Provenance: each value below was estimated by a machine-learned model emulating the named method, and none was calculated or measured. Some random noise has been added.

The entry for an interface holding 9.2 Cl atoms per square nanometre between Al(111) and calcium hexaboride-type YB6(111) (remark: not checked against measurements) records the surrogate r2SCAN relaxed separation work (lower of the values for leaving the impurity on the film or on the substrate) as 0.41 J/m².
Density functional theory with surrogate r2SCAN+rVV10 puts the impurity-modified work of separation for Cr(110) on orthorhombic perovskite-type NaTaO3(001) with 4.7 N atoms per square nanometre where the two meet (remark: this method failed a lab check: a work of adhesion's change between two substrates) at 1.5 J/m2.
For an interface between Fe3Si (D03) and Si(111) containing an interstitial Cl atom (remark: an idealized interface), we find the surrogate r2SCAN dopant segregation energy to be -4.5 eV.
Within the surrogate r2SCAN+rVV10 approximation, the relaxed separation work for the Ir(111)/CaSnO3(001) (orthorhombic perovskite structure) junction incorporating 2.2e14 atoms/cm² of Cl (remark: this method failed a lab check: a work of adhesion's change between two substrates) takes the value 0.6 J/m².
In the case of the PdSn3 (relaxed from COD 1536193)/Si(001) interface with the Pd interstitial (remark: an idealized interface), the best-site segregation energy from surrogate r2SCAN is about -2.3 eV.
Using surrogate r2SCAN, we find that the work of separation (relaxed separated slabs minus the joined interface, per unit area, with the impurity on its preferred side) for the Al(001)/Mg-ended cubic perovskite-type KMgF3(001) interface after the addition of 6.4 atoms/nm² of O (remark: not checked against measurements) is 0.6 J/m2.
Checked the surrogate r2SCAN interface segregation energy (lowest-energy interface site minus semiconductor bulk site) for the Zr interstitial at the Hf2Cu/Si(001) interface (remark: an idealized interface) and got -3.83 eV.
